Machine-learning estimates, not calculations

SiC, Mo atom at an interstitial site [+3], 4H by ML-estimated r2SCAN => migration barrier 2.85 eV